Surrogate-model predictions

formula; space group; system; theory; result
SiC; -; vacancy-mediated Mo_C (V_C partner), q = -1, 4H; ML-r2SCAN; hopping barrier for long-range diffusion 4.16 eV
zinc-blende GaP; -; Re in interstitial configuration carrying total charge +2; ML-r2SCAN; diffusion barrier 1.24 eV
cuprite Cu2O; -; interstitially diffusing Ge [+4]; ML-estimated HSE06; long-range migration barrier 1.04 eV
zinc-blende CdTe; -; O_Te-V_Te pair carrying total charge 0; ML-r2SCAN; kinetic barrier to long-range diffusion 1.71 eV
ZrO2; P21/c; migration of interstitial sodium, monoclinic, charge +1; ML-estimated r2SCAN; migration barrier 2.03 eV
GaN; -; Cr on interstitial sites [+4], wurtzite; surrogate r2SCAN; energy barrier for diffusion (excluding formation) 1.86 eV
AlN; P63mc; Mn migration by the interstitial mechanism, wurtzite, charge +2; ML-r2SCAN; long-range migration barrier 2.08 eV
ZnS; F-43m; interstitial Br diffusion, zinc-blende, charge +1; ML-predicted r2SCAN; energy barrier for diffusion (excluding formation) 0.61 eV
Ga2O3; C2/m; +1 state of the B interstitial, β-phase; ML-predicted r2SCAN; migration enthalpy 1.26 eV
GeO2; P42/mnm; Al migration by the interstitial mechanism, rutile, charge +1; ML-r2SCAN; kinetic barrier to long-range diffusion 1.67 eV
Ti; -; Be substituting Ti and migrating via a Ti vacancy, hcp; ML-estimated r2SCAN; kinetic barrier to long-range diffusion 0.9 eV
zinc-blende GaAs; -; interstitial Sn atom in the +4 charge state; surrogate r2SCAN; activation energy for migration 1.8 eV